Predictions of a model fitted to DFT for possibly hypothetical materials.

[ML-r2SCAN] IrLa2PdSi4 (Amm2, #38): hyperbolic spectral bandwidth Δ(ħω) = 0.000 eV
[ML-r2SCAN+rVV10] Ag3NbS4 (P-43m, #215), 300 K: median mean free path Λ of thermal energy carriers = 60 nm
[ML-r2SCAN] Al30Ir13Si2 (P-42_1c, #114): g(EF) = 0.340 per eV per atom
[ML-r2SCAN shifted to the HSE06 gap] Br6PdSe (R-3, #148): RI at 589 nm (polarization ⊥ c) = 3.70